Properties predicted by machine learning for real and hypothetical materials (not first-principles results).

At the ML-r²SCAN+rVV10 shifted to the HSE06 gap level, monoclinic Li6H2ClF3 (space group C2/m, monoclinic) shows a birefringence at long wavelengths of 0.028.
At the ML-r²SCAN shifted to the HSE06 gap level, monoclinic TlNbO4 (space group P2/c, monoclinic) shows a birefringence at long wavelengths of 0.128.
According to ML-r²SCAN shifted to the HSE06 gap, Ba3ZnPa2O9 (space group P-3m1) has a birefringence at long wavelengths of 0.0095.
At the ML-r²SCAN+rVV10 shifted to the HSE06 gap level, Ca2YInTe5 (space group P1) shows a birefringence at long wavelengths of 0.109.
According to ML-r²SCAN shifted to the HSE06 gap, triclinic Li6CuB4O10 (space group P1, triclinic) has a birefringence at long wavelengths of 0.124.
According to ML-r²SCAN+rVV10 shifted to the HSE06 gap, rhombohedral K6SI4 (space group R-3c, rhombohedral) has a birefringence at long wavelengths of 0.0043.
At the ML-r²SCAN+rVV10 shifted to the HSE06 gap level, monoclinic Tl3UGe2Te6 (space group C2/m, monoclinic) shows a birefringence at long wavelengths of 0.186.
At the ML-r²SCAN+rVV10 shifted to the HSE06 gap level, triclinic Rb3Ni4SbW3Se6 (space group P-1, triclinic) shows a birefringence at long wavelengths of 0.53.
According to ML-r²SCAN shifted to the HSE06 gap with spin–orbit coupling, monoclinic Rb2KGdBr6 (space group P2_1/c, monoclinic) has a birefringence at long wavelengths of 0.0040.
At the ML-r²SCAN shifted to the HSE06 gap level, rhombohedral Li4RuH6 (space group R-3c, rhombohedral) shows a birefringence at long wavelengths of 0.0263.
At the ML-r²SCAN+U shifted to the HSE06 gap level, monoclinic CdTi14O25 (space group C2/c, monoclinic) shows a birefringence at long wavelengths of 0.29.
According to ML-r²SCAN shifted to the HSE06 gap, monoclinic Cs3LaF7 (space group Cm, monoclinic) has a birefringence at long wavelengths of 0.156.
According to ML-r²SCAN shifted to the HSE06 gap, monoclinic Dy2PdGeO6 (space group P2_1/m, monoclinic) has a birefringence at long wavelengths of 0.157.
According to ML-r²SCAN+rVV10 shifted to the HSE06 gap, K3Na3Y4Np2Se12 (space group C2/m) has a birefringence at long wavelengths of 0.190.
At the ML-r²SCAN shifted to the HSE06 gap level, orthorhombic CuPdO2 (space group Pmna, orthorhombic) shows a birefringence at long wavelengths of 0.239.
According to ML-r²SCAN+rVV10 shifted to the HSE06 gap, triclinic Ge14H13Sb3OS (space group P-1, triclinic) has a birefringence at long wavelengths of 0.266.
At the ML-r²SCAN+rVV10 shifted to the HSE06 gap level, rhombohedral C14H12BrF5O2 (space group R3, rhombohedral) shows a birefringence at long wavelengths of 0.136.
At the ML-r²SCAN shifted to the HSE06 gap level, triclinic Pr3Y5O12 (space group P1, triclinic) shows a birefringence at long wavelengths of 0.0025.
At the ML-r²SCAN shifted to the HSE06 gap level, monoclinic InTeOF3 (space group P2_1, monoclinic) shows a birefringence at long wavelengths of 0.094.
According to ML-r²SCAN+rVV10 shifted to the HSE06 gap, tetragonal Ni2IBrF2 (space group P4mm, tetragonal) has a birefringence at long wavelengths of 0.215.
At the ML-r²SCAN+rVV10 shifted to the HSE06 gap level, rhombohedral potassium hexahydroxostannate(IV) (K2Sn(OH)6) (space group R-3, rhombohedral) shows a birefringence at long wavelengths of 0.0101.
At the ML-r²SCAN+rVV10 shifted to the HSE06 gap level, monoclinic HgBrO2 (space group P2_1/c, monoclinic) shows a birefringence at long wavelengths of 0.35.
According to ML-r²SCAN+U shifted to the HSE06 gap, triclinic MgMnF6 (space group P-1, triclinic) has a birefringence at long wavelengths of 0.0165.
According to ML-r²SCAN+rVV10 shifted to the HSE06 gap, monoclinic Cs2CaCeSe4 (space group P2/m, monoclinic) has a birefringence at long wavelengths of 0.185.
According to ML-r²SCAN+rVV10 shifted to the HSE06 gap, Mn5H10N2O2 (space group P21/c) has a birefringence at long wavelengths of 0.089.
At the ML-r²SCAN shifted to the HSE06 gap level, orthorhombic CeIrS4 (space group Pban, orthorhombic) shows a birefringence at long wavelengths of 0.42.
According to ML-r²SCAN shifted to the HSE06 gap, monoclinic Sr2Sb2O2Se3 (space group C2/m, monoclinic) has a birefringence at long wavelengths of 1.55.
According to ML-r²SCAN shifted to the HSE06 gap, trigonal NaSrScH6 (space group P3, trigonal) has a birefringence at long wavelengths of 0.028.
At the ML-r²SCAN shifted to the HSE06 gap level, orthorhombic Tl2Te3US6 (space group Fmmm, orthorhombic) shows a birefringence at long wavelengths of 0.240.
According to ML-r²SCAN+rVV10 shifted to the HSE06 gap, triclinic Sr9SiSn2I6 (space group P1, triclinic) has a birefringence at long wavelengths of 0.109.
At the ML-r²SCAN+rVV10 shifted to the HSE06 gap level, orthorhombic BaSr3S4 (space group Cmmm, orthorhombic) shows a birefringence at long wavelengths of 0.0012.
At the ML-r²SCAN+rVV10 shifted to the HSE06 gap level, orthorhombic CeTlSe3 (space group Cmcm, orthorhombic) shows a birefringence at long wavelengths of 0.35.